Estimates, from a fitted model

For each compound: ML-estimated Young modulus [gigapascals]; ML-estimated heat conductivity [W/(m K)]; ML-estimated bulk modulus [GPa]; ML-estimated shear modulus [GPa]
GeCoNi: 174, 12.7, 185, 64
Re3B4: 522, 49.9, 385, 220
LaTiTaNbHfC₅: 346, 15.4, 200, 140
Al₂Sm₂BaO₇: 239, 3.16, 157, 100
Fm-3m Ti₀.₅₇Nb₀.₄₃C: 503, 37.8, 266, 210
GePd₈: 127, 24.5, 182, 44
V₀.₉₆Tb₀.₀₄C₀.₈₈: 405, 22.9, 257, 180
Zn5Co4Pt: 172, 42.3, 162, 64
Ga₂BeC₂: 268, 19.5, 157, 110
Sn₂Sc₂O₇: 266, 3.26, 206, 100
B4MoRu2: 418, 45.9, 304, 170
Zn₄N: 98, 19.6, 82, 38
P42/mnm Ba2CoHN2: 61, 1.47, 54, 24
NiPtS₁.₈Se₁.₂: 90, 5.0, 72, 35
Ti₃Si₀.₆₅Ge₀.₃₅C₂: 323, 33.2, 175, 140
Co₂AlB₂: 294, 22.7, 201, 120
Cr2PbF8: 76, 1.15, 49.5, 32
V₀.₉₅₄Re₀.₀₄₆: 121, 26.6, 177, 49
MnN₀.₈₈₈₃Li₀.₀₄₆₈: 221, 16.3, 143, 90
PNbCr2S8: 59, 3.73, 34.1, 24
Ta₀.₈₉V₀.₁₁C: 516, 27.2, 342, 220
Al0.8Co5.82C0.5W0.88: 241, 6.1, 232, 90
MnAl₂Sb: 103, 12.9, 82, 40
Sn₁.₇₆Mn₁.₂₄: 98, 7.9, 65, 38
Zn₃I₃N₅: 29.5, 2.02, 22.4, 11
Ni₆GaAlGe₄: 135, 16.7, 143, 50
Pnma BaZrSe₀.₈S₂.₂: 78, 1.20, 68, 32
Yb1.86In0.14Ge2O7: 167, 3.96, 141, 61
Mn₀.₇₇W₀.₂₃C: 376, 16.9, 266, 160
Zr0.0072Ti0.3528Ta0.43V0.21C: 501, 18.5, 282, 210
Zr₀.₈Nb₀.₂C: 436, 30.3, 231, 180
P41 Sm2Ge2O7: 151, 2.06, 136, 56